# Learned estimates of DFT results for real and hypothetical materials

With ML-r2SCAN, we obtain for ScFeCo3Ge4PdPt2 [I-4m2] a daylight through a 10 nm film of 22.3 %. With ML-r2SCAN, we obtain for BaIr4P2 [P42/mnm] a daylight through a 10 nm film of 18.2 %. With ML-r2SCAN, we obtain for Sr2PdAuP2 (strontium palladium gold phosphide) [P-43m] a daylight through a 10 nm film of 45.4 %. Calculations on Sr3Zr3Sc3Ta12Os2 [P4/nmm] with ML-r2SCAN yield a daylight through a 10 nm film of 27.5 %. Calculations on TcPdTa [I4mm] with ML-r2SCAN yield a daylight through a 10 nm film of 14.4 %. Calculations on La2Zn5Pt intermetallic [Cmcm] with ML-r2SCAN yield a daylight through a 10 nm film of 28.8 %. With ML-r2SCAN, we obtain for AuPtGaAl [F-43m] a daylight through a 10 nm film of 21.7 %. Calculations on Mg3Pt2Ga9 intermetallic [R-3m] with ML-r2SCAN yield a daylight through a 10 nm film of 12.6 %.